Predictions of a model fitted to DFT for known or invented materials (not first-principles results).

| Crystal | Space group | Case | Theory | Remark | Result |
|---|---|---|---|---|---|
| CaCuZn2 | C2/m | - | ML-DFT (r2SCAN) | - | modulus of rigidity 24.7 GPa |
| BZO (BaZrO₃) | I4/mcm, #140 | F-for-O substitution (F_O) | ML-hybrid DFT (HSE06) | further charges may be stable | donor level (+1/0) above Ev 4.76 eV |
| PdSb₂O₆ | P-31m, #162 | - | ML-PBEsol+U | - | ε∞ 5.38 |
| Y₂₄Al₇RhO₄₈ (11-1) surface | P1, #1 | - | ML-DFT (r2SCAN) | - | surface energy per unit area 1.19 J/m^2 |